{"compound": "triclinic Cu4Au3Al2 (01-3)", "space_group": "#2", "method": "ML-r²SCAN", "workfunction [eV]": 4.85}